Properties predicted by machine learning for materials that may not exist (not first-principles results):

ML-r2SCAN+rVV10 predicts that monolayer HfSe2 on Ir(111) has an unrelaxed work of separation W_sep of 1.15 J/m².
ML-r2SCAN+rVV10 gives the Pt (110)/1L-PdS2 junction an unrelaxed work of separation W_sep of 1.81 J/m².
ML-r2SCAN+rVV10 predicts that monolayer WSi2N4 on Sn(101) has an unrelaxed work of separation W_sep of 0.29 J/m².
ML-r2SCAN+rVV10 predicts that the HfN (100)/1L-WSe2 junction has an unrelaxed work of separation W_sep of 1.15 J/m².
ML-r2SCAN+rVV10 predicts that monolayer ZrSe2 on Bi(0001) has an unrelaxed work of separation W_sep of 0.33 J/m².
ML-r2SCAN+rVV10 gives the Re (0001)/1L-InSe junction an unrelaxed work of separation W_sep of 2.33 J/m².
ML-r2SCAN+rVV10 predicts that the HfSiS/1L-antimonene junction has an unrelaxed work of separation W_sep of 0.28 J/m².
ML-r2SCAN+rVV10 gives monolayer HfSe2 on AuIn2(111) an unrelaxed work of separation W_sep of 0.48 J/m².
ML-r2SCAN+rVV10 predicts that the In (001)/1L-MoSSe (Se side down) junction has an unrelaxed work of separation W_sep of 0.41 J/m².
ML-r2SCAN+rVV10 gives the Ir (111)/1L-ZrS2 junction an unrelaxed work of separation W_sep of 1.67 J/m².
ML-r2SCAN+rVV10 predicts that the TiN (110)/1L-α-In2Se3 (octahedral In down) junction has an unrelaxed work of separation W_sep of 3.06 J/m².
ML-r2SCAN+rVV10 gives the Cr (100)/1L-SnSe junction an unrelaxed work of separation W_sep of 4.53 J/m².
ML-r2SCAN+rVV10 predicts that the Mg (10-10)/1L-HfS2 junction has an unrelaxed work of separation W_sep of 0.83 J/m².
ML-r2SCAN+rVV10 gives the Ta (111)/1L-SnSe junction an unrelaxed work of separation W_sep of 4.92 J/m².
ML-r2SCAN+rVV10 gives the WSi2 (110)/1L-TiS3 junction an unrelaxed work of separation W_sep of 1.90 J/m².
ML-r2SCAN+rVV10 predicts that monolayer HfSe2 on Td-WTe2 has an unrelaxed work of separation W_sep of 0.25 J/m².